Crystal & Space group & System & Theory & Result \\
\hline
(116)-oriented Pt$_{2}$Si$_{2}$Ti surface & I4/mmm & - & ML-r2SCAN & surface energy 1.2 J/m² \\
AgPS$_{5}$Ti & P$\bar{1}$ & titanium vacancy migration, ion charge: 2, path: the easiest & ML-r²SCAN+rVV10 on a learned potential's paths & migration barrier 1.2 eV \\